{"formula": "SnYRbCl6", "sg": "P312", "xc": "ML-r2SCAN+rVV10", "estimated smallest direct gap [eV]": 4.21}
{"formula": "Cs2P2Se6", "sg": "Immm", "xc": "ML-r2SCAN+rVV10", "estimated smallest direct gap including spin–orbit coupling (SOC) [eV]": 1.36}